ML estimates for real and hypothetical materials (not calculations):

ML-r2SCAN with HSE06 band edges run on GdSi2/AlN(0001) Schottky contact (remark: this method failed a lab check; 4f levels left out) finished: Schottky barrier Φn = 2.10 eV
ML-r2SCAN with HSE06 band edges run on NbCrN/4H-SiC(0001) Schottky contact (remark: this method failed a lab check) finished: Schottky barrier Φn = 1.33 eV
ML-r2SCAN with HSE06 band edges run on CoZn13/GaN(000-1) Schottky contact (remark: this method failed a lab check) finished: Schottky barrier Φn = 1.57 eV
ML-r2SCAN with HSE06 band edges run on W2B/ZnO(0001) Schottky contact (remark: this method failed a lab check) finished: Schottky barrier Φn = -0.57 eV
ML-r2SCAN with HSE06 band edges run on Ti3Cu4/AlGaAs2(110) Schottky contact (remark: this method failed a lab check) finished: Schottky barrier Φn = 0.71 eV
ML-r2SCAN with HSE06 band edges run on Sc3In on Si(111), with segregated Ir (remark: this method failed a lab check) finished: Schottky barrier Φn = 0.26 eV
ML-r2SCAN with HSE06 band edges run on Pd/diamond(110) Schottky contact (remark: this method failed a lab check) finished: Schottky barrier Φn = 3.97 eV
ML-r2SCAN with HSE06 band edges run on Au3In on ZnO(000-1) (remark: this method failed a lab check) finished: Schottky barrier Φn = 0.41 eV
ML-r2SCAN with HSE06 band edges run on RhSn2/AlGaN2(10-10) Schottky contact (remark: this method failed a lab check) finished: Schottky barrier Φn = 2.10 eV
ML-r2SCAN with HSE06 band edges run on Yb3Ge5/N-terminated diamond(111) Schottky contact (remark: this method failed a lab check) finished: Schottky barrier Φn = 0.95 eV
ML-r2SCAN with HSE06 band edges run on PtBi2/SiGe(110) Schottky contact (remark: this method failed a lab check) finished: Schottky barrier Φn = 0.81 eV
ML-r2SCAN with HSE06 band edges run on Ta2Si on H-terminated diamond(111) (remark: this method failed a lab check) finished: Schottky barrier Φn = 4.75 eV